Predictions of a model fitted to DFT for materials that may not exist

Ga₀.₉₃₇₅In₀.₀₆₂₅N–In₀.₂₅Al₀.₅₆₂₅Ga₀.₁₈₇₅N heterointerface on GaN(0001); ML-HSE06 with spin–orbit coupling (remark: this method failed a lab check); valence band offset (In₀.₀₆₂₅Ga₀.₉₃₇₅N relative to In₀.₂₅Al₀.₅₆₂₅Ga₀.₁₈₇₅N) 0.2 eV
PdAuSe4 in P2/m; ML-DFT (r2SCAN); modulus of rigidity (G) 22 GPa
BaSrSnO₄ in F4̄3m, No. 216; ML-r2SCAN+rVV10; average electron effective mass 0.4 m_e
monolayer HfSe2 on ZrSiSe; ML-r2SCAN+rVV10; work of adhesion W_adh for rigid separation 0.3 J m⁻²
NbMnAl in Imma, No. 74; ML-DFT (r2SCAN); free-carrier plasma frequency 2.0 eV
Cs₇LiPb₈ in C2/c, No. 15; ML-r2SCAN+rVV10; isotopically pure average lattice thermal conductivity at 300 K (r2SCAN, BTE) 0.24 W/mK
Al0.25Ga0.75As/Al0.375Ga0.625As on Si0.75Ge0.25(001); ML-HSE06 with spin–orbit coupling (remark: this method failed a lab check); conduction band offset (Al₀.₃₇₅Ga₀.₆₂₅As relative to Al₀.₂₅Ga₀.₇₅As) 0.1 eV
Rb₃NbSeS₃ in F4̄3m, No. 216; ML-DFT (r2SCAN); r2SCAN electronic dielectric constant 3.4
Ti₃Ni₄Bi₂Sb₂(1 0 0) surface in I4̄2m, No. 121; ML-DFT (r2SCAN); VBM depth below vacuum 4.1 eV
C₁₂H₁₀Cl₂N₂Zn in P1̄, No. 2; ML-r2SCAN+rVV10; hole effective mass 6 m_e
La₄NiGe in P3̄m1, No. 164; ML-DFT (r2SCAN); bulk modulus B_0 38 GPa
RbP5 in Pmc21, P and Rb on each other's sites, charge: 0; ML-r2SCAN+rVV10; close anti-site pair energy 3.2 eV
calcium metavanadate in C2/m, No. 12, point defect Si_V; ML-r2SCAN with HSE06 band edges (remark: further charges may be stable); ε(-1/0) − E_v 2.2 eV
a-La₁₆Sb₃₆Te₄₈ (at.%); ML-r2SCAN+rVV10 (remark: a learned potential made the glass); elastic modulus (E) 27 GPa
F-43m CdTe(111)B on Pnma Pt3Ge2(100); ML-r2SCAN+rVV10 (remark: this method failed a lab check); separation work 1.6 J m⁻²
FrFe2Cl7 in R-3m; ML-r2SCAN+U+rVV10; hole effective mass 4 m_e